- Pd(001) on InTaO4(−111) (wolframite structure): ML-r2SCAN+rVV10 (remark: this method failed a lab check) work of separation W_sep 1.3 J/m²
- ordered W₀.₅Mo₀.₅S₄ [#1]: ML-r2SCAN and r2SCAN+rVV10 static dielectric constant 7
- Fm-3m CaSe(100) on R-3m As(0001): ML-r2SCAN+rVV10 (remark: this method failed a lab check) work of separation W_sep 0.4 J/m²
- Cd₂GeP₄ [#62], C-for-P substitution (CP), in the growth that favours it most: ML-r2SCAN with HSE06 band edges (remark: further charges may be stable) formation energy ΔE_f with the Fermi level at the center of the bandgap 2.1 eV